These calculated values have been blurred a little, so none is exact.

For the hole barrier from InGaP2 into PdS2 of P-4m2 InGaP2(001) [zincblende (100)] on Pbca PdS2(001), approximate r2SCAN+rVV10 with HSE06 band edges yields 0.29 eV.
The hole barrier from SrSb2O6 into GeS obtained with approximate r2SCAN+rVV10 with HSE06 band edges for GeS (100) with a SrSb2O6 (11-20) overlayer is about -3.43 eV.
For the hole barrier from SiSe2 into Bi2Te3 of Bi2Te3 (0001) with a SiSe2 (100) overlayer, approximate r2SCAN+rVV10 with HSE06 band edges yields -0.8 eV.
The table lists the approximate r2SCAN+rVV10 with HSE06 band edges hole barrier from Ba2TiO4 into ZrO2 for ferroelectric orthorhombic ZrO2 (110) with a Ba2TiO4 (10-1) overlayer as about 0.46 eV.
For Rh2S3 (100) with an AlInAs2 (100) [zincblende (110)] overlayer, the hole barrier from AlInAs2 into Rh2S3 at the approximate r2SCAN+rVV10 with HSE06 band edges level of theory is about -0.29 eV.
With the approximate r2SCAN+rVV10 with HSE06 band edges functional, the hole barrier from Ge into La2TiO5 for La2TiO5 (001) with a Ge (110) overlayer works out to about 4.01 eV.
The approximate r2SCAN+rVV10 with HSE06 band edges data give the hole barrier from PbSe into YScO3 for Fm-3m PbSe(110) on Pnma YScO3(100) as about 2.2 eV.
Our approximate r2SCAN+rVV10 with HSE06 band edges estimate of the hole barrier from La2Si2O7 into Si for Si (110) with a La2Si2O7 (011) overlayer is -2.76 eV.
For reference, the approximate r2SCAN+rVV10 with HSE06 band edges hole barrier from Si3Ge into CdSe for P-4m2 Si3Ge(112) [diamond structure (110)] on F-43m CdSe(110) is about 1.81 eV.
Our approximate r2SCAN+rVV10 with HSE06 band edges estimate of the hole barrier from In4Se3 into Mg2NF for Mg2NF (001) with an In4Se3 (010) overlayer is 1.89 eV.
Approximate r2SCAN+rVV10 with HSE06 band edges | CaB2O4 (001) with a cubic CdSe (110) overlayer | hole barrier from CdSe into CaB2O4 | 1.4 eV
Modelling monoclinic ZrO2 (110) with a Mg2V2O7 (001) overlayer with approximate r2SCAN+rVV10 with HSE06 band edges, one finds that the hole barrier from Mg2V2O7 into ZrO2 is -0.90 eV.
The approximate r2SCAN+rVV10 with HSE06 band edges value of the hole barrier from SiGe into Pb3O4 for Pb3O4 (100) with a SiGe (110) overlayer is about 1.3 eV.
Based on approximate r2SCAN+rVV10 with HSE06 band edges, the hole barrier from MgNb2O6 into MoS2 for rhombohedral MoS2 (0001) with a MgNb2O6 (100) overlayer is estimated at about -0.04 eV.
Evaluating the hole barrier from AlAs into LiZnN for LiZnN (110) with an AlAs (110) overlayer with approximate r2SCAN+rVV10 with HSE06 band edges gives about 0.05 eV.
